These calculated values have been blurred a little, so none is exact

- m-hafnia, complex of a Mg dopant on a Hf site and a Sn dopant on a Hf site: approximate DFT-HSE06 (4-/2-) thermodynamic transition level above the valence band edge 4.41 eV